* C11H17NO3 in P1, at 300 K: ML-r2SCAN lattice contribution to thermal conductivity in the isotopically pure limit 1.5 W/m·K
* Co1 Na9 Pu1 Sb4 in F-43m: ML-r2SCAN lattice contribution to the thermal conductivity at 300 K (directional average, single isotope per element, r2SCAN + BTE) 0.9 W/m·K
* Ca1 In12 O27 Re1 W2 in Fdd2, T/K = 300: ML-r2SCAN lattice contribution to thermal conductivity in the isotopically pure limit 3 W/m·K
* C8H5BrO4 in P-1, temperature: 300: ML-r2SCAN lattice contribution to the thermal conductivity at 300 K (directional average, single isotope per element, r2SCAN + BTE) 1.5 W/m·K
* Mo1 N3 Sc1 in P21/m, T/K = 300: ML-r2SCAN lattice contribution to thermal conductivity in the isotopically pure limit 15 W/m·K
* Li1 S3 in I4/m: ML-r²SCAN+rVV10 lattice contribution to the thermal conductivity at 300 K (directional average, single isotope per element, r2SCAN + BTE) 1.2 W/m·K
* Al1 Cl6 Dy2 I3 Nd3 in P-1: ML-r²SCAN+rVV10 lattice contribution to the thermal conductivity at 300 K (directional average, single isotope per element, r2SCAN + BTE) 1.5 W/m·K
* Ba1 Cu2 Ge1 Se4 in P3121: ML-r2SCAN lattice contribution to the thermal conductivity at 300 K (directional average, single isotope per element, r2SCAN + BTE) 1.4 W/m·K
* Al1 Ga2 N7 Pr6 Sb2 in Fdd2, T/K = 300: ML-r2SCAN lattice contribution to thermal conductivity in the isotopically pure limit 2.9 W/m·K
* Cu1 Ge1 O8 Si1 Sr3 in P212121, T/K = 300: ML-r2SCAN lattice contribution to thermal conductivity in the isotopically pure limit 1.6 W/m·K
* Gd3 K4 O48 Sb16 Sc1 in P2, T/K = 300: ML-r2SCAN lattice contribution to thermal conductivity in the isotopically pure limit 3 W/m·K
* Ar1 Au1 Ge1 P1 in Cc, temperature: 300: ML-r²SCAN+rVV10 lattice contribution to the thermal conductivity at 300 K (directional average, single isotope per element, r2SCAN + BTE) 1.6 W/m·K
* Hg1 Mg1 Te2 in P3m1, T/K = 300: ML-r²SCAN+rVV10 lattice contribution to thermal conductivity in the isotopically pure limit 1.5 W/m·K
* As1 Cd1 P1 Sn1 in Cc, T/K = 300: ML-r2SCAN lattice contribution to thermal conductivity in the isotopically pure limit 11 W/m·K
* Ba1 F6 In1 in P-1: ML-r2SCAN lattice contribution to the thermal conductivity at 300 K (directional average, single isotope per element, r2SCAN + BTE) 1.5 W/m·K
* I1 Na1 O6 Sr2 in P21/c, T/K = 300: ML-r2SCAN lattice contribution to thermal conductivity in the isotopically pure limit 2.1 W/m·K